Estimates only: a machine-learned model predicted what each named method would give, and no value below is a calculation or measurement. Some random noise has been added.

For the Mo–Au complex (Mo(i)–Au(La)) in A-La2O3, ML-HSE gives the binding energy Eb (positive = bound) for neutral defects as 5.8 eV.
Checked the ML-HSE pairing energy (neutral pair from neutral constituents, energy cost of separating the pair) for Hf on In's site next to Pd on Ga's site in CuAu-I ordered InGaAs2 (P-4m2, an ordered alloy) and got 0.96 eV.
The table lists the ML-HSE complex binding energy for neutral defects (positive means attraction) for interstitial Cr next to interstitial Cu in MgO (Fm-3m) as about 2.3 eV.
Estimated binding energy of the complex (isolated defects minus complex) for neutral pair from neutral constituents for S on O's site next to interstitial Nb in Cu2O (Pn-3m) (ML-HSE): -0.29 eV.
At the ML-HSE level, the binding energy (positive if they attract) (between neutral defects) for the Nᵢ-Ca(Al) complex in B3 AlAs is 1.0 eV.
ML-HSE | the Ag-Te pair (Ag_i–Te_Se) in cubic zinc(II) selenide | binding energy (positive if they attract) (between neutral defects) | 0.16 eV
When the Li_Ga–Sc_i complex in Ga1 N1 is treated with ML-HSE, the binding energy E_b (neutral defects, > 0 is attractive) is 6.48 eV.
What does ML-HSE give for the binding energy Eb (neutral pair from neutral constituents, > 0 is attractive) of Cd on W's site next to interstitial S in 2H-WS2 (P63/mmc)? 1.28 eV.
Turning to a H–W defect pair (H_i–W_In) in InP, the ML-HSE binding energy (positive if they attract) (between neutral defects) amounts to about 1.0 eV.
As for a Ta-for-Be substitution paired with a Ti-for-Be substitution in wurtzite BeO (#186), the E_bind for neutral defects (isolated defects minus complex) with ML-HSE comes out at 0.4 eV.
For Pd<sub>Zr</sub>-H<sub>i</sub> in monoclinic ZrO<sub>2</sub> (P2<sub>1</sub>/c, monoclinic), we find the ML-HSE pairing energy (neutral defects, positive means attraction) to be about 4.86 eV.
